| Formula | Theory | Remark | Estimated Tauc band gap [eV] |
|---|---|---|---|
| non-crystalline Y9Si91 | ML-r2SCAN with HSE06's shift | a learned potential made the glass; this method failed a lab check | 1.50 |
| non-crystalline 55.7MgO–30.7HfO2–13.6La2O3 (mol%) | ML-r2SCAN with HSE06's shift | a learned potential made the glass; this method failed a lab check | 5.43 |